an amorphous SiO$_{2}$–HfO$_{2}$ dielectric stack incorporating a layer of Hg–Nb–O with cation fractions of 50% Hg and 50% Nb was studied in ML-r²SCAN (remark: a learned potential made the glass; this method failed a lab check; the HfO2 is largely crystalline), where its threshold voltage shift equals -0.589 V.
amorphous SiO2/HfO2 with an oxide layer of 75% Tb and 25% Zr was studied in ML-r²SCAN (remark: a learned potential made the glass; this method failed a lab check; the HfO2 is largely crystalline), where its threshold voltage shift equals -0.332 V.
an amorphous SiO$_{2}$–HfO$_{2}$ dielectric stack incorporating a layer of Sr–Al–O with cation fractions of 75% Sr and 25% Al was studied in ML-r²SCAN (remark: a learned potential made the glass; this method failed a lab check; the HfO2 is largely crystalline), where its threshold voltage shift equals -0.889 V.
Within ML-r²SCAN, amorphous SiO2/HfO2 with an oxide layer of 50% Ag and 50% Th (remark: a learned potential made the glass; this method failed a lab check; the HfO2 is largely crystalline) is found to have a threshold voltage shift of -0.761 V.
Within ML-r²SCAN, an amorphous SiO$_{2}$–HfO$_{2}$ dielectric stack incorporating a layer of Ta–Zr–O with cation fractions of 75% Ta and 25% Zr (remark: a learned potential made the glass; this method failed a lab check; the HfO2 is largely crystalline) is found to have a threshold voltage shift of -0.155 V.
Within ML-r²SCAN, an amorphous SiO$_{2}$–HfO$_{2}$ dielectric stack incorporating a layer of Ac–Y–O with cation fractions of 50% Ac and 50% Y (remark: a learned potential made the glass; this method failed a lab check; the HfO2 is largely crystalline) is found to have a threshold voltage shift of -0.518 V.
an amorphous SiO$_{2}$–HfO$_{2}$ dielectric stack incorporating a layer of Po–Na–O with cation fractions of 75% Po and 25% Na was studied in ML-r²SCAN (remark: a learned potential made the glass; this method failed a lab check; the HfO2 is largely crystalline), where its threshold voltage shift equals -1.040 V.
Within ML-r²SCAN, amorphous SiO2/HfO2 with an oxide layer of 75% Ho and 25% Pr (remark: a learned potential made the glass; this method failed a lab check; the HfO2 is largely crystalline) is found to have a threshold voltage shift of -0.417 V.
Within ML-r²SCAN, an amorphous SiO$_{2}$–HfO$_{2}$ dielectric stack incorporating a layer of Pm–Li–O with cation fractions of 75% Pm and 25% Li (remark: a learned potential made the glass; this method failed a lab check; the HfO2 is largely crystalline) is found to have a threshold voltage shift of -0.675 V.
an amorphous SiO$_{2}$–HfO$_{2}$ dielectric stack incorporating a layer of Cs–Ti–O with cation fractions of 50% Cs and 50% Ti was studied in ML-r²SCAN (remark: a learned potential made the glass; this method failed a lab check; the HfO2 is largely crystalline), where its threshold voltage shift equals -1.132 V.
Within ML-r²SCAN, an amorphous SiO$_{2}$–HfO$_{2}$ dielectric stack incorporating a layer of Li–Po–O with cation fractions of 75% Li and 25% Po (remark: a learned potential made the glass; this method failed a lab check; the HfO2 is largely crystalline) is found to have a threshold voltage shift of -1.076 V.
an amorphous SiO$_{2}$–HfO$_{2}$ dielectric stack incorporating a layer of Na–Sc–O with cation fractions of 75% Na and 25% Sc was studied in ML-r²SCAN (remark: a learned potential made the glass; this method failed a lab check; the HfO2 is largely crystalline), where its threshold voltage shift equals -1.308 V.